However they are worded, all statements below give machine-learned estimates of the named method's results, not calculations or measurements. Some random noise has been added.

Estimated solute segregation energy (energy with the dopant at its preferred interface site less that with it in the semiconductor) for an interstitial Pd atom at the interface between W5Si3 and Si(111) (remark: an idealized interface) (ML-r2SCAN): -1.69 eV.
For an extra S atom between lattice sites next to a substitutional N atom in silicon, we find the ML-HSE06 binding energy (neutral pair relative to its separate neutral parts, positive if bound) to be 2.8 eV.
Applied to Mg-ended cubic perovskite-type KMgF3(001) coated with CuZn(110), with 2.1e14 atoms/cm² of C at the boundary (remark: not checked against measurements), ML-r2SCAN gives the relaxed film-substrate work of separation as about 0.4 J/m2.
The ML-HSE06 functional places the pair binding energy (neutral charge states, negative if unbound) for the nearest-neighbour configuration of an interstitial vanadium atom and Ru at a site normally held by Si in SiGe (F-43m) at about 1.6 eV.
[ML-HSE06] The binding energy for substitutional Mg on the Ge site in the first coordination shell of Fe at a site normally held by Si in SiGe, ordered as zinc blende (the real alloy is random) (remark: all defects neutral) is about 1.2 eV.
As for an extra Al atom between lattice sites directly beside substitutional Bi on the As site in GaAs (F-43m), the neutral binding energy (referenced to the two isolated neutral defects, positive if pairing is favoured) with ML-HSE06 comes out at 0.3 eV.
We consider the first-neighbour pair formed by vanadium at a site normally held by Si and B occupying one Ge site in SiGe (F-43m), for which the ML-HSE06 neutral-pair binding energy (positive when the pair is more stable than its separate neutral parts) is about 1.0 eV.
The ML-r2SCAN+rVV10 prediction for the impurity-modified work of separation of In(101) bonded to SrMoO3(110) (cubic perovskite structure) with 7.2 atoms/nm² of F in between (remark: this method has passed no lab check, and failed one on pairs that react) is 0.5 J/m2.
The pair dissociation energy (energy needed to split the neutral pair into isolated neutral defects) obtained with ML-HSE06 for germanium with a single Te atom replacing Ge sitting right next to an extra Zn atom between lattice sites is 0.5 eV.
In the case of the nearest-neighbour configuration of the Si vacancy and vanadium on the Hf sublattice in hafnon, HfSiO4, the binding energy (neutral pair relative to its separate neutral parts, positive if bound) from ML-HSE06 is 5.0 eV.
The binding energy (drop in energy from two distant neutral defects to one neutral pair) obtained with ML-HSE06 for Cl on a host lattice site next to a single Au atom replacing Ge in Ge (Fd-3m) is 1.0 eV.
ML-r2SCAN relaxed work of adhesion for the CuZn(110)/rock salt-type MgO(110) junction incorporating 6.7 atoms/nm² of O (remark: not checked against measurements): 2.7 J/m².
Within ML-HSE06, the attachment energy (one extra neutral interstitial joining a neutral cluster, positive if bound) for an extra Pd atom between lattice sites bound to a monovacancy with four Te substituted in its first shell in Ge (Fd-3m) comes to 1.0 eV.
Question: For one Hf atom in an interstitial position at the buried interface of ErSi (CrB type)-covered Ge(110) (remark: an idealized interface), what is the bulk-to-interface transfer energy (dopant energy at the best interface site minus that in the semiconductor) in ML-r2SCAN? Answer: about -2.41 eV.
At the ML-HSE06 level, the pair dissociation energy (energy needed to split the neutral pair into isolated neutral defects) for one S atom in an interstitial position paired with the Mo-on-Ge substitution at nearest-neighbour distance in Ge (Fd-3m) is 1.4 eV.
With ML-r2SCAN, the best-site segregation energy (interface minus semiconductor interior) for interstitial S at the plane of contact between Cr3Si and SiGe(001) (remark: an idealized interface) is -1.8 eV.
